Approximate values from a learned model for real and hypothetical materials (not calculations):

Within ML-r2SCAN+rVV10, BaSiS₃(121) [No. 62] is found to have a surface energy of 0.5 J/m². SiC(110) (F4̄3m) with a monoclinic TaSe₃(001) overlayer, fit 3 was studied in ML-r2SCAN+rVV10 (remark: this method failed a lab check), where its work of separation equals 0.9 J/m². Within ML-DFT (r2SCAN), LiCa₂Si₃ [No. 70] is found to have a shear modulus of 44 GPa. P63/mcm Ti5Si3(10-10) on P4mm PbTiO3(210) was studied in ML-r2SCAN+rVV10 with HSE06 band edges (remark: this method failed a lab check), where its electron barrier equals 0.3 eV. a hexagonal ZnO(101̄0)/pyrochlore La₂Zr₂O₇(110) heterostructure, fit 2 was studied in ML-r2SCAN+rVV10 with HSE06 band edges, where its valence offset (film less substrate) equals 0.4 eV. the largely disordered RuSc–HfSiO₄ interface, with 4.5 interfacial O atoms per nm² was studied in ML-DFT (r2SCAN) (remark: a learned potential made the glass; this method failed a lab check), where its effective work function equals 3.9 eV. Th₃Mg₆Ir₂RuPt(0001) [No. 164] was studied in ML-DFT (r2SCAN), where its work function equals 3.2 eV. An isolated Ge impurity in Sn [No. 227] was studied in ML-DFT (r2SCAN), where its heat of solution from its element equals 0.3 eV. Within ML-DFT (r2SCAN), a neutral Ac monovacancy in AcLuO₃ [No. 73] (Ac-rich) is found to have a formation energy of 12.1 eV. Within ML-r2SCAN on a learned potential's paths, vacancy-mediated O self-diffusion in SbTi₈O₇ [No. 65] (path: the easiest) is found to have a migration barrier of 1.7 eV. Cs₄O₃(112) [No. 141] was studied in ML-r2SCAN+U+rVV10, where its surface energy equals 0.2 J/m². amorphous Hf54Al38Si8 oxide was studied in ML-r2SCAN with HSE06's shift (remark: a learned potential made the glass; this method failed a lab check), where its estimated Tauc gap equals 5.7 eV. Within ML-DFT (r2SCAN), Na₄Tb₂O₅(100) [No. 2] (remark: 4f levels left out) is found to have an ionization energy of 3.9 eV. Within ML-r2SCAN+rVV10, non-crystalline silicon zinc hafnium oxide (Si₀.₇₉Zn₀.₁₆Hf₀.₀₅O₁.₈₄) (remark: a learned potential made the glass) is found to have a formation energy of -2.8 eV/atom. Within ML-r2SCAN with HSE06 band edges, Au on Hg's site in CaHgTi2O6 [Pmn21] (remark: further charges may be stable) is found to have a transition level above valence band (0/-1) of 2.0 eV. RbLaZr₂O₆(210) [No. 221] was studied in ML-r2SCAN+rVV10, where its surface energy equals 1.4 J/m². Within ML-DFT (r2SCAN), SrSn₃F₁₂(100) [No. 4] is found to have a surface energy of 0.2 J/m². Within ML-DFT (r2SCAN), amorphous Co33Fe26Si34Nb7 (remark: a learned potential made the glass; the modulus is about 15% above a fully relaxed glass's) is found to have a Young's modulus of 180 GPa. Within ML-DFT (r2SCAN), NbGa3 on GaN(000-1) is found to have an interface energy of 1.2 J/m². Within ML-DFT (r2SCAN), an isolated Mo impurity in Au is found to have a heat of solution from its element of 1.4 eV. In substituting for Zn in YIrZn₄ [No. 216] was studied in ML-hybrid DFT (HSE06) (remark: further charges may be stable), where its transition level above valence band (0/-1) equals 0.3 eV. Ba₄PSe₃ [No. 139] was studied in ML-r2SCAN+rVV10, where its formation energy equals -2.0 eV per atom. Within ML-r2SCAN+rVV10, amorphous Zn48Y41Ti8Mo3 oxide (remark: a learned potential made the glass) is found to have a formation energy of -2.8 eV/atom. Within ML-hybrid DFT (HSE06), SrV2O6 [Pnma] is found to have an estimated band gap of 4.3 eV.